Estimated by a model fitted to DFT

Q: What does estimated HSE06 give for substitutional C on the O site as a nearest neighbour of the Mn-on-La substitution in hexagonal La2O3 (remark: shallow levels aren't counted)?
A: The position of the +6/+5 level above the VBM is 1.64 eV.

Q: What does estimated HSE06 give for one Te atom in place of a host O atom adjacent to one F atom in an interstitial position in m-HfO2 (remark: shallow levels aren't counted)?
A: The ε(+1/-1) − E_V is 2.58 eV.

Task: estimate the surrogate HSE06 result for the Al_Si-N_O pair in alpha-quartz SiO2 [P3221] (remark: shallow levels aren't counted).
Answer: +3/+2 ionization level above the VBM 0.53 eV

Task: estimate the estimated HSE06 result for Zn substituting for Ga with Cd occupying one Ga site as its nearest neighbour in wurtzite GaN (remark: shallow levels aren't counted).
Answer: +1/0 charge-state transition energy above the VBM 0.08 eV

Q: What does surrogate HSE06 give for the first-neighbour pair formed by Cl at a site normally held by O and a single Al atom replacing Y in bixbyite Y2O3 (remark: shallow levels aren't counted)?
A: The position of the +4/+3 level above the VBM is 0.17 eV.

Q: What does ML-predicted HSE06 give for beryllium on the tin site next to an iron atom occupying a tin site in alpha-SnO [P4/nmm] (remark: shallow levels aren't counted)?
A: The position of the 0/-1 level above the VBM is 0.48 eV.

Task: estimate the estimated HSE06 result for a nearest-neighbor pair of La at a Ti site and substitutional As on the O sublattice in anatase TiO2 [I41/amd] (remark: shallow levels aren't counted).
Answer: 0/-2 ionization level above the VBM 2.74 eV

Task: estimate the estimated HSE06 result for Sn on B's site next to a vacancy of As in cubic BAs (remark: shallow levels aren't counted).
Answer: ε(+1/0) − E_V 0.51 eV

Task: estimate the surrogate HSE06 result for the Y_Al-Na_i pair in alpha-Al2O3 [R-3c] (remark: shallow levels aren't counted).
Answer: ε(+1/-1) − E_V 7.31 eV

Task: estimate the ML-predicted HSE06 result for a complex of K on the Al site and a Sr_Al substitution in w-AlN (remark: shallow levels aren't counted).
Answer: location of ε(+1/0) above the valence band edge 1.09 eV

Task: estimate the ML-predicted HSE06 result for a complex of substitutional Be on the C sublattice and a Cl atom at an interstitial site in diamond (remark: shallow levels aren't counted).
Answer: transition level for +1/0 relative to the VBM 1.27 eV

Q: What does ML-estimated HSE06 give for Mo occupying one Ga site with one F atom in place of a host O atom as its nearest neighbour in β-Ga2O3 [C2/m] (remark: shallow levels aren't counted)?
A: The ε(+3/+2) − E_V is 1.62 eV.

Task: estimate the ML-predicted HSE06 result for a N_i interstitial next to a Ni atom at an interstitial site in monoclinic ZrO2 [P21/c] (remark: shallow levels aren't counted).
Answer: position of the +3/+2 level above the VBM 1.95 eV

Task: estimate the surrogate HSE06 result for the Y_Hf-N_i complex in HfZrO4 [Pc] (an ordered alloy) (remark: shallow levels aren't counted).
Answer: transition level above valence band (+1/0) 2.11 eV

Q: What does ML-HSE06 give for Cl substituting for As paired with substitutional B on the Al site at nearest-neighbour distance in zinc-blende AlAs [F-43m] (remark: shallow levels aren't counted)?
A: The ε(+2/+1) − E_V is 1.23 eV.

Q: What does estimated HSE06 give for P at a site normally held by In as a nearest neighbour of the Na-on-In substitution in zinc-blende InP (remark: shallow levels aren't counted)?
A: The ε(+1/0) above the valence band maximum is 0.05 eV.